Values estimated by a neural network for materials that may not exist (not simulated directly).

When amorphous Zr60Ti35Bi5 oxide is calculated with ML-r²SCAN (remark: a learned potential made the glass), the DC dielectric constant is 25.9.
We ran ML-r²SCAN on amorphous Te-Ag-Si-Se (20 at.% Ag, 9 at.% Si and 5 at.% Se, balance Te) (remark: a learned potential made the glass) and found that its DC dielectric constant is 31.0.
We ran ML-r²SCAN on amorphous tellurium niobium lead oxide (Nb/(Te+Nb+Pb) = 0.21, Pb/(Te+Nb+Pb) = 0.15) (remark: a learned potential made the glass) and found that its DC dielectric constant is 25.2.
When amorphous Ge-Se-Te-S (29 at.% Se, 20 at.% Te and 9 at.% S, balance Ge) is calculated with ML-r²SCAN (remark: a learned potential made the glass), the DC dielectric constant is 17.6.
When amorphous Si59Ba32Al9 oxynitride with 36% N is calculated with ML-r²SCAN (remark: a learned potential made the glass), the DC dielectric constant is 10.3.
We ran ML-r²SCAN on amorphous AlNaON (42.37 at.% Al, 0.43 at.% Na, 44.04 at.% O and 13.16 at.% N) (remark: a learned potential made the glass) and found that its DC dielectric constant is 8.9.
When amorphous boron silicon aluminum zinc oxide (Si/(B+Si+Al+Zn) = 0.35, Al/(B+Si+Al+Zn) = 0.11, Zn/(B+Si+Al+Zn) = 0.05) is calculated with ML-r²SCAN (remark: a learned potential made the glass), the DC dielectric constant is 4.14.
When amorphous ITZO (Zn:Sn:In = 40:31:29) is calculated with ML-r²SCAN (remark: a learned potential made the glass), the DC dielectric constant is 15.1.
When amorphous Ga-Ge (29 at.% Ge, balance Ga) is calculated with ML-r²SCAN (remark: a learned potential made the glass), the DC dielectric constant is 21.2.
We ran ML-r²SCAN on amorphous germanium zirconium tin titanium oxide (Ge0.39Zr0.31Sn0.22Ti0.08O2) (remark: a learned potential made the glass) and found that its DC dielectric constant is 13.7.
We ran ML-r²SCAN on amorphous Si56Y44 oxynitride with 33% N (remark: a learned potential made the glass) and found that its DC dielectric constant is 12.3.
We ran ML-r²SCAN on amorphous La96Al4 oxide (remark: a learned potential made the glass) and found that its DC dielectric constant is 26.3.
When amorphous indium hafnium titanium zinc oxide (Hf/(In+Hf+Ti+Zn) = 0.23, Ti/(In+Hf+Ti+Zn) = 0.1, Zn/(In+Hf+Ti+Zn) = 0.04) is calculated with ML-r²SCAN (remark: a learned potential made the glass), the DC dielectric constant is 18.1.
When amorphous hafnium barium lanthanum aluminum oxide (Ba/(Hf+Ba+La+Al) = 0.26, La/(Hf+Ba+La+Al) = 0.24, Al/(Hf+Ba+La+Al) = 0.08) is calculated with ML-r²SCAN (remark: a learned potential made the glass), the DC dielectric constant is 17.5.
We ran ML-r²SCAN on amorphous tantalum silicon lead oxide (Si/(Ta+Si+Pb) = 0.22, Pb/(Ta+Si+Pb) = 0.07) (remark: a learned potential made the glass) and found that its DC dielectric constant is 14.2.
We ran ML-r²SCAN on amorphous hafnium germanium lanthanum oxide (Ge/(Hf+Ge+La) = 0.17, La/(Hf+Ge+La) = 0.15) (remark: a learned potential made the glass) and found that its DC dielectric constant is 17.8.
When amorphous indium tin zirconium zinc oxide (Sn/(In+Sn+Zr+Zn) = 0.29, Zr/(In+Sn+Zr+Zn) = 0.18, Zn/(In+Sn+Zr+Zn) = 0.12) is calculated with ML-r²SCAN (remark: a learned potential made the glass), the DC dielectric constant is 16.8.
When amorphous Ge-Se-Te-Sb (29 at.% Se, 18 at.% Te and 14 at.% Sb, balance Ge) is calculated with ML-r²SCAN (remark: a learned potential made the glass), the DC dielectric constant is 27.5.
We ran ML-r²SCAN on amorphous silicon tantalum niobium oxide (Ta/(Si+Ta+Nb) = 0.34, Nb/(Si+Ta+Nb) = 0.09) (remark: a learned potential made the glass) and found that its DC dielectric constant is 8.0.
We ran ML-r²SCAN on amorphous aluminum boron silicon zirconium oxide (B/(Al+B+Si+Zr) = 0.16, Si/(Al+B+Si+Zr) = 0.15, Zr/(Al+B+Si+Zr) = 0.07) (remark: a learned potential made the glass) and found that its DC dielectric constant is 7.7.
When amorphous Sb28Ta12Se60 is calculated with ML-r²SCAN (remark: a learned potential made the glass), the DC dielectric constant is 24.1.
We ran ML-r²SCAN on amorphous tantalum aluminum oxide (Al/(Ta+Al) = 0.42) (remark: a learned potential made the glass) and found that its DC dielectric constant is 13.0.
We ran ML-r²SCAN on amorphous niobium germanium boron oxide (Ge/(Nb+Ge+B) = 0.2, B/(Nb+Ge+B) = 0.17) (remark: a learned potential made the glass) and found that its DC dielectric constant is 14.5.
We ran ML-r²SCAN on scandium boron oxynitride glass (Sc$_{0.52}$B$_{0.48}$O$_{0.614}$N$_{0.59}$) (remark: a learned potential made the glass) and found that its DC dielectric constant is 14.4.
When amorphous germanium indium yttrium oxide (In/(Ge+In+Y) = 0.39, Y/(Ge+In+Y) = 0.12) is calculated with ML-r²SCAN (remark: a learned potential made the glass), the DC dielectric constant is 12.4.
We ran ML-r²SCAN on amorphous aluminum boron gallium oxide (Al0.75B0.16Ga0.09O1.5) (remark: a learned potential made the glass) and found that its DC dielectric constant is 8.0.
We ran ML-r²SCAN on amorphous C-B-N-Y (34 at.% B, 14 at.% N and 12 at.% Y, balance C, 2.921 g/cm3) (remark: a learned potential made the glass) and found that its DC dielectric constant is 14.0.
When amorphous niobium tantalum titanium oxide (Nb0.82Ta0.14Ti0.04O2.48) is calculated with ML-r²SCAN (remark: a learned potential made the glass), the DC dielectric constant is 23.9.
We ran ML-r²SCAN on amorphous Se-Sb-Ge (34 at.% Sb and 31 at.% Ge, balance Se) (remark: a learned potential made the glass) and found that its DC dielectric constant is 27.9.
When amorphous As-Sb (47 at.% Sb, balance As) is calculated with ML-r²SCAN (remark: a learned potential made the glass), the DC dielectric constant is 30.3.
When amorphous Hf53Sr30Ba13Si4 oxide is calculated with ML-r²SCAN (remark: a learned potential made the glass), the DC dielectric constant is 15.0.
We ran ML-r²SCAN on amorphous boron magnesium silicon oxide (Mg/(B+Mg+Si) = 0.19, Si/(B+Mg+Si) = 0.1) (remark: a learned potential made the glass) and found that its DC dielectric constant is 4.68.